These notes report only estimates from a machine-learned model of what the named methods would give, not calculations or measurements. Some random noise has been added.

If you need the E<sub>b</sub> (neutral defects, positive means attraction) for a substitutional Se atom neighboring a W interstitial in diamond cubic silicon, surrogate HSE gives about 0.5 eV.
The surrogate HSE data give the pair binding energy (> 0 is attractive) for neutral pair from neutral constituents for In on Ge's site next to vanadium on Ge's site in diamond-cubic Ge (Fd-3m) as 0.72 eV.
Property: stepwise interstitial binding energy; system: diamond cubic Si (Fd-3m) containing one S atom in an interstitial position attached to a vacant site bordered by four Be in substitutional positions (remark: all defects neutral); surrogate HSE value: 5.8 eV.
According to surrogate HSE, the complex binding energy for neutral defects (> 0 is attractive) for a complex of a Se substitutional on Ge and an Au interstitial defect in zinc-blende SiGe (an ordered alloy) equals 1.3 eV.
